Slide 4: Sn2Nd2Mg4Yb8O23 at a glance
ML-estimated thermal conductivity: 0.0298 W/(cm K)